Estimates, from a fitted model

# ML-estimated volume per atom [Å³]; ML-estimated Debye temperature θ_D [K]; ML-estimated room-temperature thermal conductivity [W m⁻¹ K⁻¹]; ML-estimated formation enthalpy [eV/atom]
SrEu2NiO5 [Immm, No. 71] 13.29 367 3.79 -2.88
CeSrSbO 26.0 237 1.68 -2.35
Mn2H12F5Cl3N 11.72 285 1.31 -1.22
Ti3Al7Cu3 [Cmmm, No. 65] 14.94 531 30.4 -0.39
Ca8B3N7Cl4 17.74 374 4.61 -1.73
FeAl2H8 8.01 615 3.74 -0.07
Ba2Gd3Cu2S2O12 14.11 327 1.65 -2.62
YbNi0.8Pd0.2Sb 20.7 241 4.20 -0.87
Bi2Te2O9 13.16 351 2.73 -1.23
Nd3TcO8 13.68 383 2.02 -3.05
MnH4C0.9SeS0.1N 12.42 271 2.11 -0.33
Sn0.9Ti0.1O2 11.73 562 26.3 -2.09
Sr3Y4O9 [R3] 15.72 434 2.53 -3.59
Cs2MnI4 47.3 101 0.58 -1.39
Li2SmPO4F 11.15 492 2.05 -3.18
Li5Mg9Ga7O21F2 [P1, No. 1] 10.08 604 4.85 -2.70
H4Cu2NC5OCl 11.75 263 1.49 -0.16
ZnBF5 12.00 316 2.20 -2.88
HfPd4Br6 24.8 140 0.84 -0.88
YPS [Pnma] 19.63 416 3.58 -1.76
Y0.97Gd0.03Pd2 18.35 260 20.0 -0.86
Li7AlH5NCl5 14.76 351 1.83 -1.27
VInW2O8 13.49 326 3.00 -2.17
NdGa2C2 14.51 446 18.6 -0.34
NbAgGeO5 12.80 353 1.40 -2.00
Nd2Ni17N3 11.74 379 21.2 -0.28
RbAlV16Cl12O4F24 15.23 331 1.96 -2.67
Sr2Co3 23.9 196 9.4 0.05
Ni5SnB2Te10 22.2 190 2.44 -0.20
SrNi0.96Pt0.04Si2O6 11.71 542 3.51 -2.86
PbH5NS2F4 12.18 218 0.60 -1.11
HgK10N2Cl4O 28.0 209 0.95 -1.21